At the ML-r2SCAN shifted to the HSE06 gap level, La$_{3}$Sc$_{2}$Al$_{3}$O$_{12}$ (No. 230) shows a refractive index n (λ → ∞) of 1.88.

At the ML-r2SCAN shifted to the HSE06 gap level, Bi$_{5}$Te$_{2}$BO$_{13}$ (No. 6) shows a refractive index n (λ → ∞) of 2.26.

At the ML-r2SCAN+rVV10 shifted to the HSE06 gap level, PdH$_{6}$C$_{4}$O$_{4}$ (No. 11) shows a refractive index n (λ → ∞) of 1.71.

At the ML-r2SCAN+rVV10 shifted to the HSE06 gap level, C$_{22}$H$_{26}$N$_{4}$O$_{4}$ (No. 2) shows a refractive index n (λ → ∞) of 1.78.

At the ML-r2SCAN+rVV10 shifted to the HSE06 gap level, Ca$_{2}$InGaTe$_{5}$ (No. 36) shows a refractive index n (λ → ∞) of 3.06.

According to ML-r2SCAN+rVV10 shifted to the HSE06 gap, PSe$_{3}$F (No. 4) has a refractive index n (λ → ∞) of 2.43.

According to ML-r2SCAN shifted to the HSE06 gap, Li$_{2}$Ba$_{3}$MgSi$_{2}$N$_{6}$ (No. 12) has a refractive index n (λ → ∞) of 2.23.

At the ML-r2SCAN+rVV10 shifted to the HSE06 gap level, CsNaLi2Sn4As4 (P21) shows a refractive index n (λ → ∞) of 3.24.